{"formula": "amorphous Hf86Si14 oxide", "xc": "ML-DFT (r2SCAN)", "remark": "a learned potential made the glass", "εs": 16}
{"formula": "NaSr3Be3(InO3)3Cl4", "sg": "R3m", "xc": "ML-DFT (r2SCAN)", "ion-clamped dielectric constant": 3.1}
{"formula": "K2Cu2ZrS4", "sg": "C2/m", "xc": "ML-HSE06+D3", "formation energy [eV/atom]": -1.3}
{"formula": "Ir6Pt2B8Br3", "sg": "P-1", "case": "(001) surface", "xc": "ML-r2SCAN+rVV10", "γ_surf [J/m2]": 0.1}